Estimated by a model fitted to DFT

Crystal & Space group & Case & Theory & Migration barrier [eV] \\
\hline
SiC & F-43m & S migration by the interstitial mechanism, 3C, charge -2 & ML-DFT (r2SCAN) & 1.87 \\
bixbyite In2O3 & - & carbon–vacancy pair moving on the oxygen sublattice, doubly negative & ML-estimated DFT (r2SCAN) & 2.49 \\